FeNi4W7Zn12 in No. 139 | ML-DFT-r2SCAN | rigidity modulus: 82 GPa